Surrogate-model predictions

{"compound": "rhombohedral CdCl₂(0001) grown on tetragonal BaS₃(101)", "method": "ML-estimated r2SCAN+rVV10", "work of separation [J/m²]": 0.26}
{"compound": "Fm-3m Ag(110) on Pnma CsPbBr3(010)", "method": "ML-estimated r2SCAN+rVV10", "remark": "this method failed a lab check: work of separation", "work of separation [J/m²]": 0.71}
{"compound": "Pnma NiSi(001) on C2/c SrAl4O7(110)", "method": "ML-estimated r2SCAN+rVV10", "remark": "this method failed a lab check: work of separation", "work of separation [J/m²]": 1.85}
{"compound": "P63/mmc Cd(10-11) on F-43m CdSe(100)", "method": "ML-estimated r2SCAN+rVV10", "remark": "this method failed a lab check: work of separation", "work of separation [J/m²]": 0.82}